A fitted model's guesses:

Calculations on Ta<sub>2</sub>CoAuC [P4/mmm, no. 123] with ML-r2SCAN meta-GGA yield a formation energy of -0.22 eV per atom.
With ML-HSE06 hybrid DFT, we obtain for TlYW<sub>2</sub>O<sub>8</sub> [Pmm2, no. 25] an estimated band gap of 3.99 eV.
With ML-r2SCAN+rVV10, we obtain for RuZn<sub>15</sub>Bi<sub>8</sub>P<sub>8</sub> [C2, no. 5] a bulk modulus of 66 GPa.
With ML-r2SCAN meta-GGA, we obtain for Hf<sub>5</sub>RuSn<sub>2</sub> (100) [I4/mcm, no. 140] a work function of 4.10 eV.
Calculations on ordered Mg<sub>3</sub>As<sub>1.5</sub>P<sub>0.5</sub> [P-3m1, no. 164] with ML-HSE06 hybrid DFT yield an estimated band gap of 1.63 eV.
With ML-HSE06 + spin-orbit coupling, we obtain for In<sub>0.5625</sub>Ga<sub>0.4375</sub>As<sub>0.9375</sub>P<sub>0.0625</sub>/In<sub>0.5625</sub>Al<sub>0.4375</sub>P, coherently strained to (001)-oriented InP (remark: this method failed a lab check) an electron barrier from the first layer into the second of 0.69 eV.
Calculations on a neutral V<sub>Ca</sub> center in Ca<sub>11</sub>ThC<sub>24</sub> [Pm, no. 6] (calcium chemical potential at its upper limit) with ML-r2SCAN meta-GGA yield a formation energy of 2.23 eV.
With ML-r2SCAN with HSE06 band edges, we obtain for Sn on Bi's site in Bi2GeZrO6 [C2] (in the growth that favours it most) (remark: further charges may be stable) a formation energy with Fermi level in mid gap of 0.90 eV.
With ML-r2SCAN meta-GGA, we obtain for La6Ga5 [C2/m] a plasma frequency of 1.85 eV.
Calculations on amorphous Hf-O-N (N/(N+O) = 0.64) with ML-r2SCAN+rVV10 (remark: a learned potential made the glass) yield a formation energy of -2.42 eV/atom.
Calculations on the (0001) surface of PdS [R-3m] with ML-vdW-DF-cx yield a work function of 5.65 eV.
With ML-r2SCAN with HSE06 band edges, we obtain for Mn on Sc's site in ScAl7N8 [Cm] (remark: further charges may be stable) a transition level above valence band (0/-1) of 2.95 eV.
Calculations on Al<sub>0.125</sub>Ga<sub>0.875</sub>As/Si<sub>0.8125</sub>Ge<sub>0.1875</sub>, coherently strained to (001)-oriented InP with ML-HSE06 + spin-orbit coupling (remark: this method failed a lab check) yield a hole barrier from the first layer into the second of -0.08 eV.
With ML-r2SCAN meta-GGA, we obtain for La<sub>4</sub>CeBiMo<sub>6</sub>Se<sub>11</sub> [R-3m, no. 166] a bulk modulus of 76 GPa.
Calculations on the I4/m Ta<sub>4</sub>N<sub>5</sub>(100)/P-3m1 MgI<sub>2</sub>(0001) contact with ML-r2SCAN+rVV10 with HSE06 band edges (remark: this method failed a lab check) yield an electron barrier of 0.30 eV.
Calculations on HfAlH<sub>4</sub> [P4/mmm, no. 123] with ML-r2SCAN meta-GGA yield a shear modulus of 56 GPa.